Machine-learning estimates, not calculations

| Crystal | Space group | System | Functional | Remark | Result |
|---|---|---|---|---|---|
| monoclinic ZrO2 | P21/c | Te on O's site next to W on Zr's site | ML-estimated HSE | shallow levels aren't counted | (6+/4+) CTL above the VBM 0.79 eV |
| c-silicon | - | (Ag_Si + As_Si) complex | ML-predicted HSE | shallow levels aren't counted | acceptor ionization energy (0/−) 0.83 eV |
| beta-silicon nitride | - | (Br_N + Sb_Si) complex | ML-HSE | shallow levels aren't counted | (+/−) CTL above the VBM 3.67 eV |
| zinc-blende gallium arsenide | F4̄3m, no. 216 | (Li_Ga + V_As) complex | ML-predicted HSE | shallow levels aren't counted | (+/−) CTL above the VBM 0.47 eV |
| HfO2 | Pca21 | Be on Hf's site next to a vacancy of O | ML-predicted HSE | shallow levels aren't counted | (2−/4−) CTL above the VBM 5.72 eV |
| zinc-blende indium phosphide | F4̄3m, no. 216 | (Ba_In + V_P) complex | surrogate HSE | shallow levels aren't counted | (2+/0) CTL above the VBM 0.54 eV |
| cassiterite (tin dioxide) | - | (Ca_Sn + S_O) complex | ML-HSE | shallow levels aren't counted | (5+/4+) CTL above the VBM 0.36 eV |
| hexagonal boron nitride | - | (Si_B + Kᵢ) complex | estimated HSE | shallow levels aren't counted | (+/0) CTL above the VBM 2.67 eV |